Surrogate-model predictions

When Pnma IrGe(001) on P212121 BaGeO3(001) is calculated with estimated r2SCAN+rVV10 (remark: this method failed a lab check: work of separation), the separation work is 1 J m-2.
When trigonal PtSe2(0001) on top of TaN(10-11) (P-6m2) is calculated with estimated r2SCAN+rVV10, the separation work is 2.2 J m-2.
When hexagonal Cd(0001) on top of perovskite YScO3(100) is calculated with estimated r2SCAN+rVV10 (remark: this method failed a lab check: work of separation), the separation work is 0.7 J m-2.
We ran estimated r2SCAN+rVV10 on fluorite-type PtIn2(110) on top of orthorhombic CsS(011) (remark: this method failed a lab check: work of separation) and found that its separation work is 0.4 J m-2.
We ran estimated r2SCAN+rVV10 on Pm-3m ZrRh3(110) on R-3m Bi3Se4(0001) and found that its separation work is 2.8 J m-2.
We ran estimated r2SCAN+rVV10 on Ta(110) on MgF2(100) (rutile structure) (remark: this method failed a lab check: a work of adhesion's change between two substrates) and found that its ideal work of separation (W_sep) is 0.7 J m-2.
When F-43m GaN(110) on F-43m ZnS(110) is calculated with estimated r2SCAN+rVV10, the separation work is 0.9 J m-2.
We ran estimated r2SCAN+rVV10 on orthorhombic Ru4Si3(001) on top of η′-Cu6Sn5(110) and found that its separation work is 3.1 J m-2.